# Properties predicted by machine learning for known or invented materials (not calculations)

[ML-r²SCAN, averaged at 300 K, over all directions] TiTh3O8 [No. 174]: mean hole effective mass mh* = 2.82 m0
[ML-r2SCAN meta-GGA] Sr2Al2GaSi2S6 [C2/m]: hole effective mass = 0.98 m0
[ML-r²SCAN+rVV10, without spin-orbit coupling, averaged at 300 K, over all directions] Nb4LaKO12 [No. 38]: mean hole effective mass mh* = 3.04 m0
[ML-HSE06 with spin-orbit coupling where it matters, averaged at 300 K, over all directions] UInCuS4 [No. 74], carriers: holes: avg. mh* at the HSE06 level = 1.79 m0
[ML-r2SCAN meta-GGA] CdAl4P4Se [I-4]: hole effective mass = 0.88 m0
[ML-r2SCAN meta-GGA] WBO4 [No. 38]: hole effective mass = 2.59 m0
[ML-r2SCAN meta-GGA] Rb4Zr3Ge3PdO15 [No. 2]: hole effective mass = 14.1 m0
[ML-r²SCAN+U] BaRa9Cr5Ti5O30 [P1]: hole effective mass = 6.1 m0
[ML-r2SCAN meta-GGA] KO8 [No. 1]: hole effective mass = 2.93 m0
[ML-r²SCAN+rVV10] BaSnV2O7 [Pc]: hole effective mass = 5.3 m0
[ML-r2SCAN meta-GGA] Y3SbS6 [No. 36]: hole effective mass = 1.36 m0
[ML-r2SCAN meta-GGA] MoNbBa2N5 [No. 36]: hole effective mass = 2.35 m0
[ML-r²SCAN+rVV10] ZrSeSBr2 [No. 2]: hole effective mass = 2.05 m0
[ML-r²SCAN+rVV10] PuNa2Cs3I9 [No. 164]: hole effective mass = 1.77 m0
[ML-r2SCAN meta-GGA] NbGaSr2O6 [No. 14]: hole effective mass = 2.52 m0
[ML-r²SCAN+rVV10] Sc2CsCl7 [No. 11]: hole effective mass = 4.8 m0
[ML-r2SCAN meta-GGA] RbLu(SeO4)2 [P-1]: hole effective mass = 8.3 m0
[ML-r2SCAN meta-GGA] CuSrO2 [No. 65]: hole effective mass = 0.76 m0
[ML-r²SCAN+U] W4TiSe4O23 [No. 74]: hole effective mass = 4.8 m0
[ML-r2SCAN meta-GGA] CaKPO4 [No. 6]: hole effective mass = 7.0 m0
[ML-r2SCAN meta-GGA] Mo2Mg3O9 [No. 40]: hole effective mass = 8.5 m0
[ML-r2SCAN meta-GGA] Sr6CuP2Se7 [No. 14]: hole effective mass = 3.6 m0
[ML-r²SCAN+U] Ba4Cu3O6(O2) [Cmcm]: hole effective mass = 7.0 m0
[ML-r2SCAN meta-GGA] Zr2Tl2O7 [No. 12]: hole effective mass = 2.20 m0